formula  symmetry  case  functional  remark  result
CaMo₄O₁₆As₂  I4̄2m  interstitial Ca, in the growth that favours it most  ML-r²SCAN with HSE06 band edges  further charges may be stable  defect formation enthalpy with the Fermi energy at midgap 2.6 eV
Cu2WS4  I-42m  Ru on Cu's site, in the growth that favours it most  ML-r²SCAN+rVV10 with HSE06 band edges  further charges may be stable  defect formation enthalpy with the Fermi energy at midgap 2.5 eV
GaTe  C2/m  Sb substituting for Te, in the growth that favours it most  ML-r²SCAN+rVV10 with HSE06 band edges  further charges may be stable  defect formation enthalpy with the Fermi energy at midgap 0.3 eV
AgCuGa2O4  P-6m2  Sr on Ag's site, in the growth that favours it most  ML-r²SCAN with HSE06 band edges  further charges may be stable  defect formation enthalpy with the Fermi energy at midgap 3.1 eV
Au₂BaSiSe₃S  P1  H at an interstitial site  an ML model of the study of a defect (r²SCAN, against HSE06's band edges)  further charges may be stable  defect formation energy E_f (E_F at midgap, most favorable chemical potentials) 1.4 eV
Ag₂GeSeS₂  Cmc2₁  Sb substituting for Ag  an ML model of the study of a defect (r²SCAN, against HSE06's band edges)  further charges may be stable  defect formation energy E_f (E_F at midgap, most favorable chemical potentials) 1.3 eV
CdSiP₂ chalcopyrite  -  H at an interstitial site, in the growth that favours it most  ML-r²SCAN with HSE06 band edges  further charges may be stable  defect formation enthalpy with the Fermi energy at midgap 1.5 eV
HgCuSeBr  Pmma  H at an interstitial site, in the growth that favours it most  ML-r²SCAN+rVV10 with HSE06 band edges  further charges may be stable  defect formation enthalpy with the Fermi energy at midgap 1.4 eV
Zn₂OS  R3m  interstitial S, in the growth that favours it most  ML-r²SCAN with HSE06 band edges  further charges may be stable  defect formation enthalpy with the Fermi energy at midgap 2.6 eV
Lu2NbB3O9  Pccm  Sb on Lu's site, in the growth that favours it most  ML-r²SCAN with HSE06 band edges  further charges may be stable  defect formation enthalpy with the Fermi energy at midgap 1.1 eV
C₁₀H₁₈N₄O₂  P2₁2₁2  vacancy on the O sublattice, in the growth that favours it most  ML-r²SCAN with HSE06 band edges  further charges may be stable  defect formation enthalpy with the Fermi energy at midgap 1.3 eV
Ca2O3  R-3c  In on Ca's site, in the growth that favours it most  ML-r²SCAN with HSE06 band edges  further charges may be stable  defect formation enthalpy with the Fermi energy at midgap 0.4 eV
SnPO₃F  P2₁/c  Cl substituting for O, in the growth that favours it most  ML-r²SCAN+rVV10 with HSE06 band edges  further charges may be stable  defect formation enthalpy with the Fermi energy at midgap 1.7 eV
PdZnF₆  R3̄  O substituting for F, in the growth that favours it most  ML-r²SCAN with HSE06 band edges  further charges may be stable  defect formation enthalpy with the Fermi energy at midgap 2.4 eV
zircon-type VErO₄  -  Mg substituting for Er  an ML model of the study of a defect (r²SCAN, against HSE06's band edges, with one trapped carrier's self-interaction removed)  further charges may be stable  defect formation energy E_f (E_F at midgap, most favorable chemical potentials) 1.3 eV
B₂AsP  Pna2₁  H at an interstitial site  an ML model of the study of a defect (r²SCAN+rVV10, against HSE06's band edges)  further charges may be stable  defect formation energy E_f (E_F at midgap, most favorable chemical potentials) 2.9 eV
Ti₃H₁₉C₉NO₃  P2₁  vacancy on the O sublattice, in the growth that favours it most  ML-r²SCAN with HSE06 band edges  further charges may be stable  defect formation enthalpy with the Fermi energy at midgap 1.5 eV
MgTiO3  R3c  Mg vacancy, in the growth that favours it most  ML-r²SCAN with HSE06 band edges  further charges may be stable  defect formation enthalpy with the Fermi energy at midgap 1.7 eV
BiGaO2(CO3)  P-1  interstitial Ga, in the growth that favours it most  ML-r²SCAN with HSE06 band edges  further charges may be stable  defect formation enthalpy with the Fermi energy at midgap 3.1 eV
CaSiP₂  P4₁2₁2  Mn substituting for P  an ML model of the study of a defect (r²SCAN, against HSE06's band edges)  further charges may be stable  defect formation energy E_f (E_F at midgap, most favorable chemical potentials) 1.9 eV
BaGeO₃  R3̄m  H at an interstitial site, in the growth that favours it most  ML-r²SCAN with HSE06 band edges  further charges may be stable  defect formation enthalpy with the Fermi energy at midgap 0.2 eV
Ga₂SrSe₄  Fddd  Nd substituting for Sr, in the growth that favours it most  ML-r²SCAN+rVV10 with HSE06 band edges  further charges may be stable  defect formation enthalpy with the Fermi energy at midgap 0.2 eV
PtTiSb  F4̄3m  vacancy on the Pt sublattice, in the growth that favours it most  ML-r²SCAN with HSE06 band edges  further charges may be stable  defect formation enthalpy with the Fermi energy at midgap 0.7 eV
Mo₂MgO₇  P2₁/c  Na at an interstitial site  an ML model of the study of a defect (r²SCAN, against HSE06's band edges, with one trapped carrier's self-interaction removed)  further charges may be stable  defect formation energy E_f (E_F at midgap, most favorable chemical potentials) -0.1 eV
TiTlCsO₃  Cmcm  F substituting for O, in the growth that favours it most  ML-r²SCAN with HSE06 band edges  further charges may be stable  defect formation enthalpy with the Fermi energy at midgap 0.4 eV
Ba₃As₂O₈  R3̄m  N substituting for O, in the growth that favours it most  ML-r²SCAN with HSE06 band edges  further charges may be stable  defect formation enthalpy with the Fermi energy at midgap 2.8 eV
MgAg₂GeS₄  I4̄  Al substituting for Mg, in the growth that favours it most  ML-r²SCAN with HSE06 band edges  further charges may be stable  defect formation enthalpy with the Fermi energy at midgap 0.3 eV
polar orthorhombic ZrO₂  -  C substituting for O, in the growth that favours it most  ML-r²SCAN with HSE06 band edges  further charges may be stable  defect formation enthalpy with the Fermi energy at midgap 3.9 eV
MgSiAsP  I2₁2₁2₁  P antisite on the As site, in the growth that favours it most  ML-r²SCAN+rVV10 with HSE06 band edges  further charges may be stable  defect formation enthalpy with the Fermi energy at midgap 0.0 eV
CdBe₉Te₄Se₆  P4̄m2  H at an interstitial site  an ML model of the study of a defect (r²SCAN, against HSE06's band edges)  further charges may be stable  defect formation energy E_f (E_F at midgap, most favorable chemical potentials) 1.6 eV
GaAl2As3  Cc  C on As's site, in the growth that favours it most  ML-r²SCAN with HSE06 band edges  further charges may be stable  defect formation enthalpy with the Fermi energy at midgap 1.1 eV
AgCuHgSiSe4  I-4  As on Si's site, in the growth that favours it most  ML-r²SCAN with HSE06 band edges  further charges may be stable  defect formation enthalpy with the Fermi energy at midgap 0.7 eV